compound, space group, case, functional, ionization potential [eV]
(1 0 0)-oriented cubic Ba2BiO6Ta surface, "Fm-3m, no. 225", from the bulk band edges, ML-HSE06, 3.86
(10-14)-oriented rhombohedral Co2HfO6Sn surface, "R3, no. 146", from the bulk band edges, ML-HSE06, 7.24
(1 1 2)-oriented monoclinic AgO6TeZn surface, "C2/c, no. 15", from the bulk band edges, ML-HSE06, 7.98
(11-20)-oriented rhombohedral Bi4IrO9 surface, "R3, no. 146", from the bulk band edges, ML-HSE06, 5.32
(0 1 0)-oriented triclinic Ag4Be3F16V2 surface, "P-1, no. 2", from the bulk band edges, ML-r2SCAN, 5.95
(0 0 1)-oriented orthorhombic BaF3O surface, "P212121, no. 19", from the bulk band edges, ML-HSE06, 8.11
(3 1 1)-oriented monoclinic AlCs2LaO14Ta4 surface, "C2, no. 5", from the bulk band edges, ML-HSE06, 7.55
Bi2Fe2Sc2O9, Pbam, "(010) surface, from the bulk band edges", ML-r²SCAN+U, 5.57
(01-12)-oriented rhombohedral BaO8P2Zn2 surface, "R-3, no. 148", from the bulk band edges, ML-HSE06, 7.90
(2 1 0)-oriented monoclinic O4ScV surface, "P2/c, no. 13", from the bulk band edges, ML-HSE06, 8.56
(0 1 0)-oriented tetragonal Al7CsN6O2 surface, "I-4m2, no. 119", from the bulk band edges, ML-r²SCAN+rVV10, 2.10
(1 0 0)-oriented cubic CaPbS2 surface, "Fd-3m, no. 227", from the bulk band edges, ML-HSE06, 4.79
(1 3 1)-oriented orthorhombic GeN4SrY2 surface, "Cmcm, no. 63", from the bulk band edges, ML-HSE06, 4.06
BiPtO3, P21/m, "(001) surface, from the bulk band edges", ML-HSE06, 5.53
(0 0 1)-oriented tetragonal K2O7V2Zn surface, "P-421m, no. 113", from the bulk band edges, ML-r²SCAN+U, 4.63
TaIrCuGa, F-43m, "(111) surface, from the bulk band edges", ML-r2SCAN, 4.91
(10-10)-oriented hexagonal CuLu3O5 surface, "P63/mcm, no. 193", from the bulk band edges, ML-r2SCAN, 4.72
(0 1 0)-oriented orthorhombic AuNa3O2 surface, "Ibam, no. 72", from the bulk band edges, ML-HSE06, 3.06
(0 0 1)-oriented monoclinic Cr2MoO6V surface, "C2/c, no. 15", from the bulk band edges, ML-HSE06, 5.05
(10-10)-oriented rhombohedral CO3Y surface, "R-3c, no. 167", from the bulk band edges, ML-r²SCAN+U, 6.71
(1 1 1)-oriented orthorhombic Cu3LiO6Sr2 surface, "Fmmm, no. 69", from the bulk band edges, ML-HSE06, 5.57
(11-26)-oriented rhombohedral FrIO6Sr2 surface, "R3, no. 146", from the bulk band edges, ML-r2SCAN, 4.76
SrB3O5(OH), Pna21, "(110) surface, from the bulk band edges", ML-HSE06, 7.84
(0 1 0)-oriented orthorhombic Ca9Ge2O15Si surface, "Cmcm, no. 63", from the bulk band edges, ML-r2SCAN, 4.48